Approximate values from a learned model (not simulated directly)

- Co3InN (space group Pm-3m): ML-DFT-r2SCAN bulk elastic modulus 208 GPa
- CuCrMn2LiS5 (space group No. 186): ML-r²SCAN+D4 bulk elastic modulus 74 GPa
- Ta4FeRu2 (space group I4/mmm): ML-DFT-r2SCAN bulk elastic modulus 236 GPa
- MnRa4S5 (space group No. 82): ML-r²SCAN+rVV10 bulk elastic modulus 42 GPa
- Mn2ScN2 (space group No. 70): ML-DFT-r2SCAN bulk elastic modulus 135 GPa
- InBiSe2 (space group No. 166): ML-r²SCAN+rVV10 bulk elastic modulus 43 GPa
- Bi3FeTa6O21 (space group No. 147): ML-DFT-r2SCAN bulk elastic modulus 132 GPa
- Ti3Co2O8 (space group No. 166): ML-r²SCAN+U bulk elastic modulus 148 GPa